Approximate values from a learned model for possibly hypothetical materials.

BiSnMoO6 in Pbam by ML-r2SCAN+U => hole effective mass 3.2 mₑ
CuHgZnScTe4 in I-4, carriers: holes by ML-HSE06 with spin-orbit coupling where it matters, averaged at 300 K, over all directions => ⟨mh*⟩ (HSE06) 0.7 mₑ